Machine-learning estimates, not calculations

rhombohedral IrF3(01-12) covered by rhombohedral MgPdF6(01-12) was studied in ML-estimated r²SCAN+rVV10, where its interfacial work of separation equals 1.94 J m⁻².

Ce(001) on Al-ended Ti2AlC(0001) (211 MAX structure) was studied in ML-estimated r²SCAN+rVV10 (remark: this method has passed no lab check, and failed one on pairs that react), where its interfacial work of separation equals 2.43 J m⁻².

cubic ThNiSn(110) covered by cubic Rb2Se(110) was studied in ML-estimated r²SCAN+rVV10, where its interfacial work of separation equals 0.94 J m⁻².

Pnma TiSi(001) on P63/mmc MoS2(0001) was studied in ML-estimated r²SCAN+rVV10 (remark: this method failed a lab check: work of separation), where its interfacial work of separation equals 0.68 J m⁻².

Within ML-estimated r²SCAN+rVV10, tetragonal SnO2(100) covered by hexagonal YB2(10-11) (remark: this method failed a lab check: work of separation) is found to have an interfacial work of separation of 4.35 J m⁻².

Within ML-estimated r²SCAN+rVV10, tetragonal KInTe2(110) covered by orthorhombic AlO2H(100) is found to have an interfacial work of separation of 0.36 J m⁻².

orthorhombic ZrO2(100) covered by cubic Ta3Al2C(100) was studied in ML-estimated r²SCAN+rVV10 (remark: this method failed a lab check: work of separation), where its interfacial work of separation equals 2.39 J m⁻².

monoclinic Ni3Sn4(20-1) covered by cubic Ta(100) was studied in ML-estimated r²SCAN+rVV10, where its interfacial work of separation equals 3.56 J m⁻².